Estimated by a model fitted to DFT

1. P41212 Ti5Si4(101) on Cmce P(010): estimated r2SCAN+rVV10 (remark: this method failed a lab check: work of separation) ideal work of separation 2 J/m^2
2. cubic Ir(111) on a L12 Ni3Si(111) substrate: estimated r2SCAN+rVV10 ideal work of separation 4.7 J/m^2
3. cubic Fe(100) on a hexagonal AlN(10-10) substrate: estimated r2SCAN+rVV10 (remark: this method failed a lab check: work of separation) ideal work of separation 2.1 J/m^2
4. rock-salt HgPo(100) on a tetragonal ZrO2(100) substrate: estimated r2SCAN+rVV10 (remark: this method failed a lab check: work of separation) ideal work of separation 0.5 J/m^2